Approximate values from a learned model for materials that may not exist

| Crystal | Functional | Remark | n-type SBH [eV] |
|---|---|---|---|
| Er5Si3/InAs (100) contact | ML-r2SCAN with HSE06 band edges | this method failed a lab check; 4f levels left out | -0.57 |
| VSb2/4H-SiC (000-1) contact | ML-r2SCAN with HSE06 band edges | this method failed a lab check | 1.52 |
| BePd/4H-SiC (0001) contact | ML-r2SCAN with HSE06 band edges | this method failed a lab check | 1.61 |
| Nb5Sb4 on ZnO(10-10) | ML-r2SCAN with HSE06 band edges | this method failed a lab check | -0.12 |
| Pt5Ga3/Ge (110) contact | ML-r2SCAN with HSE06 band edges | this method failed a lab check | 0.63 |
| RuAl on AlN(10-10) | ML-r2SCAN with HSE06 band edges | this method failed a lab check | 2.92 |
| RuAl/AlGaN2 (10-10) contact | ML-r2SCAN with HSE06 band edges | this method failed a lab check | 2.07 |
| RuO2/ZnO (0001) contact | ML-r2SCAN with HSE06 band edges | this method failed a lab check | 0.99 |
| Nb3Ga2 on 6H-SiC(0001) | ML-r2SCAN with HSE06 band edges | this method failed a lab check | 0.87 |
| YCu5 on ZnS(001) | ML-r2SCAN with HSE06 band edges | this method failed a lab check | 0.89 |
| C49-TiSi2/β-Ga2O3 (001) contact | ML-r2SCAN with HSE06 band edges | this method failed a lab check | 0.02 |
| Hf5Ga3/AlN (0001) contact | ML-r2SCAN with HSE06 band edges | this method failed a lab check | 2.21 |
| Li/ZnO (0001) contact | ML-r2SCAN with HSE06 band edges | this method failed a lab check | -0.42 |
| VSb2 on diamond(110) | ML-r2SCAN with HSE06 band edges | this method failed a lab check | 4.13 |
| Ba/AlN (10-10) contact | ML-r2SCAN with HSE06 band edges | this method failed a lab check | 2.51 |
| ZrPd3 on diamond(001) | ML-r2SCAN with HSE06 band edges | this method failed a lab check | 4.33 |
| MgIn/GaAs (100) contact | ML-r2SCAN with HSE06 band edges | this method failed a lab check | 0.49 |
| V2H/AlN (10-10) contact | ML-r2SCAN with HSE06 band edges | this method failed a lab check | 2.43 |
| Zr2Si on AlN(000-1) | ML-r2SCAN with HSE06 band edges | this method failed a lab check | 1.96 |
| Lu3Si5/CdSe (10-10) contact | ML-r2SCAN with HSE06 band edges | this method failed a lab check | -0.35 |
| TiSb2 on AlN(000-1) | ML-r2SCAN with HSE06 band edges | this method failed a lab check | 2.38 |
| VGe2/GaAs (100) contact | ML-r2SCAN with HSE06 band edges | this method failed a lab check | 0.66 |
| Ni3Ge on SiGe(001) | ML-r2SCAN with HSE06 band edges | this method failed a lab check | 0.70 |
| HfRh3/6H-SiC (0001) contact | ML-r2SCAN with HSE06 band edges | this method failed a lab check | 1.22 |
| MnAs/Si (111) contact, with Ti segregation | ML-r2SCAN with HSE06 band edges | this method failed a lab check | 0.34 |
| LaRu2/diamond (110) contact | ML-r2SCAN with HSE06 band edges | this method failed a lab check | 4.07 |
| ScCu2Ga/InGaP2 (001) contact | ML-r2SCAN with HSE06 band edges | this method failed a lab check | 0.54 |
| TaGe2/CdTe (001) contact | ML-r2SCAN with HSE06 band edges | this method failed a lab check | 0.44 |
| AuZn/Ge (100) contact | ML-r2SCAN with HSE06 band edges | this method failed a lab check | 0.68 |
| PtGe/Ge (100) contact | ML-r2SCAN with HSE06 band edges | this method failed a lab check | 0.71 |
| ScSb/β-Ga2O3 (-201) contact | ML-r2SCAN with HSE06 band edges | this method failed a lab check | -0.21 |
| Ni5Ga3/β-Ga2O3 (100) contact | ML-r2SCAN with HSE06 band edges | this method failed a lab check | 0.44 |